Surrogate-model predictions

We ran surrogate HSE on beryllium incorporated on the silicon sublattice neighboring palladium incorporated on the silicon sublattice in 4H-SiC and found that its association energy (neutral pair from neutral constituents, positive if bound) is 0.84 eV.

When a hafnium vacancy defect neighboring nickel in an interstitial position in monoclinic HfO₂ is calculated with ML-HSE (remark: shallow levels aren't counted), the (−3/−4) charge transition level above the VBM is 4.63 eV.

We ran surrogate HSE on migration of the helium interstitial in corundum Al₂O₃ (q=+2) and found that its migration barrier is 2.44 eV.